Within ML-r2SCAN+rVV10, Ga39Sb35Se26 glass (remark: a learned potential made the glass) is found to have a material density of 5.46 g/cc.
Within ML-r2SCAN+rVV10, Sn0.72Mg0.18Hf0.1O1.82 glass (remark: a learned potential made the glass) is found to have a material density of 6.48 g/cc.
Within ML-r2SCAN+rVV10, Zn0.34Sn0.33Ga0.19La0.14O1.495 glass (remark: a learned potential made the glass) is found to have a material density of 6.08 g/cc.
Within ML-r2SCAN+rVV10, SiBaLaOxNy glass (Si:Ba:La = 78:13:9, O:N = 65:35) (remark: a learned potential made the glass) is found to have a material density of 3.54 g/cc.
B0.54Si0.36Ba0.1O1.63 glass was studied in ML-r2SCAN+rVV10 (remark: a learned potential made the glass), where its material density equals 2.53 g/cc.
As47S13Sb25Se15 glass was studied in ML-r2SCAN+rVV10 (remark: a learned potential made the glass), where its material density equals 4.91 g/cc.
Within ML-r2SCAN+rVV10, amorphous Sr39Al32La22Fe7 oxynitride with 22% N (remark: a learned potential made the glass) is found to have a material density of 4.62 g/cc.
Within ML-r2SCAN+rVV10, amorphous B68Si21Sr11 oxide (remark: a learned potential made the glass) is found to have a material density of 2.39 g/cc.